Within ML-r²SCAN with hybrid band edges, amorphous Ta2O5 on InGaP2 (remark: a learned potential made the glass; this method failed a lab check) is found to have a ΔE$_c$ (Ta$_2$O$_5$ relative to InGaP$_2$) of 1.2 eV. PrZrP$_2$ (Amm2) was studied in ML-r2SCAN, where its intraband plasma frequency equals 3.7 eV.